Compound  Space group  Theory  E_f [eV atom⁻¹]
CaMgIn5  P3m1  ML-r²SCAN  -0.25
trigonal Ac2CdPdO6  P312, No. 149  ML-r²SCAN  -2.30
hexagonal SrZnAg  P-6m2, No. 187  ML-r²SCAN  -0.25
monoclinic Y6TcIr13  Cm, No. 8  ML-r2SCAN+rVV10  -0.74